At the ML-r2SCAN level, Cs₂K₂SeO₅ (space group P4₂/mnm) shows a Poisson's ratio σ of 0.304.

According to ML-r²SCAN+U+rVV10, AgNiBr3 (space group P63/mmc) has an ω_max of 217 cm^-1.